Task: estimate the ML-DFT-HSE06 result for SrZrWO6 (strontium zirconium tungsten oxide) (space group No. 163).
Answer: electronic permittivity 3.7

Task: estimate the ML-DFT-r2SCAN result for GaZr2SbO8 (space group I-42m).
Answer: electronic permittivity 4.7

Q: What does ML-DFT-r2SCAN give for Ba2InNbO6 (space group Fm-3m)?
A: The electronic permittivity is 4.5.

Task: estimate the ML-DFT-HSE06 result for MgPOS2 (space group C2/m).
Answer: electronic permittivity 4.0

Q: What does ML-DFT-r2SCAN give for NaTaO3 (sodium tantalum oxide) (space group No. 167)?
A: The electronic permittivity by r2SCAN is 4.7.

Q: What does ML-r2SCAN and r2SCAN+rVV10 give for MgB2Se4 (space group No. 82)?
A: The electronic permittivity is 6.2.

Q: What does ML-r2SCAN+U and HSE06 give for Sr4PtTiO8 (strontium platinum titanium oxide) (space group No. 65)?
A: The electronic permittivity is 4.4.

Q: What does ML-DFT-r2SCAN give for Si2Ag2HgGe3Te2S10 (space group C2/c)?
A: The electronic permittivity by r2SCAN is 6.5.

Task: estimate the ML-r2SCAN and r2SCAN+rVV10 result for SrHfSnS5 (space group Imma).
Answer: electronic permittivity 6.7

Task: estimate the ML-DFT-HSE06 result for KGd2CuS4 (potassium gadolinium copper sulfide) (space group No. 63).
Answer: electronic permittivity 5.5

Q: What does ML-DFT-r2SCAN give for CuAlS2 (copper aluminum sulfide) (space group No. 21)?
A: The electronic permittivity is 6.1.

Q: What does ML-r2SCAN and r2SCAN+rVV10 give for GaSnS3 (gallium tin sulfide) (space group No. 162)?
A: The electronic permittivity is 7.3.